ML-r2SCAN gives PdCuFe8Ga3(331) surface (Fm-3m, No. 225) a surface formation energy of 1.88 J m-2. ML-r2SCAN+rVV10 gives AgCeRbS3(010) surface (Cmcm, No. 63) a surface formation energy of 0.41 J m-2. ML-r2SCAN+rVV10 predicts that CuCoKSbO4(101) surface (I-4, No. 82) has a surface formation energy of 0.48 J m-2. ML-r2SCAN gives GaIrPtMg(010) surface (Pca2_1, No. 29) a surface formation energy of 1.49 J m-2. ML-PBEsol predicts that the (210) surface of Mo3Rh (Pm-3n) has a surface formation energy of 3.07 J m-2. ML-r2SCAN+rVV10 predicts that Zn2PbK2S4(103) surface (C2/m, No. 12) has a surface formation energy of 0.42 J m-2. ML-r2SCAN gives TlVC2O6(010) surface (C2/c, No. 15) a surface formation energy of 0.29 J m-2. ML-r2SCAN gives Ta35As36(20-21) surface (P-6m2, No. 187) a surface formation energy of 1.63 J m-2.